compound; space group; method; cell volume per atom [Å3/atom]
SnCdCu2TeS3; Cm; ML-r2SCAN; 23.4
Y4Ni3C5 (yttrium nickel carbide); C2/m; ML-r2SCAN; 14.8
Cs2Zn3Se4 (cesium zinc selenide); Ibam; ML-r2SCAN+rVV10; 28.1
K3Mn2Zn3F13 (potassium manganese zinc fluoride); C2/c; ML-r2SCAN+U+rVV10; 13.9
Zr2Mn2AgPt; P-6m2; ML-r2SCAN; 17.6
PAu4AsI4; R3m; ML-HSE06+D3; 30.1
PtRh3Te8 (platinum rhodium telluride); C2/m; ML-r2SCAN+rVV10; 23.9
AlMn2Sr2Na2O10; I4mm; ML-r2SCAN; 11.3
Ti3NbIn2C2 (titanium niobium indium carbide); P3m1; ML-r2SCAN; 15.2
Rb3La2LiSb4 (rubidium lanthanum lithium antimonide); P2_1/m; ML-r2SCAN; 38.2
SrHgC4 (strontium mercury carbide); Fmmm; ML-r2SCAN+rVV10; 16.8
Sc2RuRhZn; Imm2; ML-r2SCAN; 16.9